Machine-learning estimates, not calculations

Compound  Symmetry  Case  Method  Remark  Result
bixbyite In2O3  Ia-3  complex of a vacant O site and Zn on the In sublattice at nearest-neighbour separation  ML-predicted HSE06  shallow levels aren't counted  transition level above valence band (+2/+1) 0.22 eV
α-Al2O3  -  Ca on Al's site next to Sb on Al's site  surrogate HSE06  shallow levels aren't counted  thermodynamic charge transition level (+2/+1) from the valence band 0.33 eV
monoclinic ZrO2  -  Ba on Zr's site next to Ga on Zr's site  ML-HSE06  shallow levels aren't counted  (0/-1) level measured from the valence band maximum 0.84 eV
Hf0.5Zr0.5O2 in hafnia's polar orthorhombic form, with Hf and Zr in alternate (001) planes  -  interstitial Si atom in the 0 charge state  ML-estimated r2SCAN  -  migration barrier 1.26 eV
SnO2  -  Sb(i)^+1, rutile  surrogate r2SCAN  -  energy barrier for diffusion (excluding formation) 0.8 eV
BeO  P63mc  W migration by the vacancy mechanism, wurtzite, on Be's site, paired with a vacancy of Be, charge +2  surrogate r2SCAN  -  kinetic barrier to long-range diffusion 2.73 eV
CdTe  F-43m  migration of interstitial Sb, zinc-blende, charge +5  ML-HSE06  -  migration barrier 1.52 eV
Si3N4  -  mobile interstitial C in the 0 charge state, β-phase  ML-predicted r2SCAN  -  rate-limiting migration barrier 1.12 eV
hexagonal La2O3  -  N interstitial as a nearest neighbour of the Li interstitial  ML-estimated HSE06  -  pair binding energy (Li_i(+1) + N_i(+3) → Li_i–N_i(+4)) 0 eV
YF3  Pnma  interstitial strontium diffusion, orthorhombic, charge +2  estimated HSE06  -  hopping barrier for long-range diffusion 1.51 eV
monoclinic HfO2  -  Na_Hf-Li_i pair  ML-estimated HSE06  -  binding energy (positive if they attract) (Na_Hf(+1) + Li_i(+1) → Na_Hf–Li_i(+2)) 0.11 eV
InGaZnO4  P2/m  nearest-neighbor pair of W on the Ga site and Ca substituting for Zn, an ordered alloy  ML-predicted HSE06  -  binding energy (positive if they attract) (Ca_Zn(0) + W_Ga(+3) → Ca_Zn–W_Ga(+3)) 0.12 eV
diamond cubic Si  Fd-3m  first-neighbour pair formed by an extra Mn atom between lattice sites and substitutional Cd on the Si site  estimated HSE06  -  binding energy of the neutral pair 2.27 eV
2H-MoS2  P63/mmc  Y at a Mo site beside O in place of one S atom  ML-estimated HSE06  -  E_B (neutral) 0.82 eV
zinc-blende GaAs  -  nearest-neighbour pair of one H atom in an interstitial position and a single Li interstitial  ML-predicted HSE06  shallow levels aren't counted  energy of the +2/0 transition above the valence band top 0.39 eV
wurtzite GaN  -  Br on N's site next to interstitial O  surrogate HSE06  -  fixed-charge binding energy (q = 0) 2.38 eV